Crystal & Space group & Functional & Index of refraction for c-polarized light (589 nm) \\
\hline
monoclinic C12H12BaO6 & C2/m, no. 12 & ML-r2SCAN+rVV10 shifted to the HSE06 gap & 1.8 \\
tetragonal SrCuTa2O6F & I-4m2, no. 119 & ML-r2SCAN shifted to the HSE06 gap & 2.0 \\
Ra2CaCu2HgO6 & P4/mmm & ML-r2SCAN shifted to the HSE06 gap & 2.2 \\
orthorhombic C12H8I2CoSn4 & Pnnm, no. 58 & ML-r2SCAN+rVV10 shifted to the HSE06 gap & 2.4 \\